Estimates for ideal, clean interfaces

hexagonal TiB2 (10-11) on a monoclinic TiS3 (001) substrate
functional: ML-predicted r2SCAN+rVV10
remark: this method failed a lab check: work of separation
work of separation: 1.74 J/m²

cubic Sc3InN (110) on an orthorhombic GeSe (100) substrate
functional: ML-predicted r2SCAN+rVV10
remark: this method failed a lab check: work of separation
work of separation: 1.71 J/m²

tetragonal NbTe4 (100) on a B2 TiTc (110) substrate
functional: ML-predicted r2SCAN+rVV10
work of separation: 1.93 J/m²

F-43m InSb(100) on Fm-3m KCl(100)
functional: ML-predicted r2SCAN+rVV10
work of separation: 0.3 J/m²

R-3c Ni3C(11-23) on Pnma Co2Si(100)
functional: ML-predicted r2SCAN+rVV10
work of separation: 4.28 J/m²

hexagonal Co (0001) on a cubic MgPd (111) substrate
functional: ML-predicted r2SCAN+rVV10
work of separation: 2.83 J/m²

Cmcm NiB(010) on P63/m Si3N4(10-10)
functional: ML-predicted r2SCAN+rVV10
remark: this method failed a lab check: work of separation
work of separation: 1.91 J/m²

P63mc Ru7B3(10-10) on Im-3m Fe(100)
functional: ML-predicted r2SCAN+rVV10
work of separation: 4.58 J/m²

β′-NbRu (101) on a trigonal Sc2C (10-10) substrate
functional: ML-predicted r2SCAN+rVV10
work of separation: 2.9 J/m²

orthorhombic Ag3Sn (001) on a trigonal MgI2 (0001) substrate
functional: ML-predicted r2SCAN+rVV10
remark: this method failed a lab check: work of separation
work of separation: 0.25 J/m²

P63/mmc V2GaC(0001) on P4/mmm FeNi(001)
functional: ML-predicted r2SCAN+rVV10
work of separation: 5.52 J/m²

I4/mmm In(110) on Pnma BaBr2(100)
functional: ML-predicted r2SCAN+rVV10
remark: this method failed a lab check: work of separation
work of separation: 0.26 J/m²

hexagonal PtSb (10-10) on a tetragonal InGaP2 (001) [zincblende (100)] substrate
functional: ML-predicted r2SCAN+rVV10
remark: this method failed a lab check: work of separation
work of separation: 1.22 J/m²

cubic VN (100) on a hexagonal MoSe2 (0001) substrate
functional: ML-predicted r2SCAN+rVV10
remark: this method failed a lab check: work of separation
work of separation: 0.64 J/m²

hexagonal AlB2 (10-11) on a bcc Mo (100) substrate
functional: ML-predicted r2SCAN+rVV10
work of separation: 4.28 J/m²

Pnma YScO3(001) on Pm-3m KZnF3(110)
functional: ML-predicted r2SCAN+rVV10
work of separation: 2.29 J/m²